Values estimated by a neural network for known or invented materials (not calculations).

Crystal & Functional & Remark & W$_{sep}$ [J/m^2] \\
\hline
In(101) on top of TaC(100), coincidence cell 2 & ML-r2SCAN+rVV10 & this method failed a lab check & 1.22 \\
ScGe(111) on top of NdGa$_{2}$(10$\bar{1}$2) & ML-r2SCAN+rVV10 & this method failed a lab check & 1.95 \\
SrTiO$_{3}$(110) on top of ZnWO$_{4}$(010) & ML-r2SCAN+rVV10 & this method failed a lab check & 0.99 \\
Bi(01$\bar{1}$2) on top of hexagonal Si$_{3}$N$_{4}$(10$\bar{1}$0) & ML-r2SCAN+rVV10 & this method failed a lab check & 1.26 \\
Tc(10$\bar{1}$1) on top of Ca$_{4}$As$_{2}$O(001) & ML-r2SCAN+rVV10 & this method failed a lab check & 1.72 \\
TiS$_{2}$(0001) on top of W$_{5}$Si$_{3}$(100) & ML-r2SCAN+rVV10 & this method failed a lab check & 1.48 \\
Cr$_{3}$Si(100) on top of RuSe$_{2}$(100) & ML-r2SCAN+rVV10 & this method failed a lab check & 2.84 \\
Zr$_{5}$Ge$_{3}$(0001) on top of Ba$_{4}$As$_{2}$O(001) & ML-r2SCAN+rVV10 & this method failed a lab check & 1.42 \\
BeO(10$\bar{1}$0) on top of ilmenite-type CaSnO$_{3}$(0001) & ML-r2SCAN+rVV10 & this method failed a lab check & 0.92 \\
P4/mmm MnGa(001) on F-43m BAs(110) & ML-r2SCAN+rVV10 & this method failed a lab check & 2.52 \\
Ti$_{2}$AlN(0001) on top of SrMg(110) & ML-r2SCAN+rVV10 & this method failed a lab check & 2.27 \\
cubic ZnS(110) on top of Ge(111) & ML-r2SCAN+rVV10 & this method failed a lab check & 0.96 \\